Machine-learning estimates, not calculations

ML-estimated DFT-HSE06 predicts that As on Ca's site next to a vacancy of Ca in CaF2 [Fm-3m] has an E_bind for As_{Ca}³⁻ + V_{Ca}²⁻ → (As_{Ca}-V_{Ca})⁵⁻ (positive if bound) of -1.45 eV.
ML-DFT-HSE06 gives Cu on Cd's site next to Si on Te's site in zinc-blende CdTe [F-43m] an E_bind for Cu_{Cd}⁰ + Si_{Te}⁰ + h⁺ → (Cu_{Cd}-Si_{Te})¹⁺ (positive if bound) of 0.69 eV.